Learned estimates of DFT results for materials that may not exist:

When a-As16S31Sb15Se38 is calculated with ML-r2SCAN+D3 (remark: a learned potential made the glass), the estimated band gap excluding tail states is 1.51 eV.
When a-Al0.73Si0.2Mg0.07O1.565 is calculated with ML-r²SCAN (remark: a learned potential made the glass), the estimated E_g (with band tails) is 4.21 eV.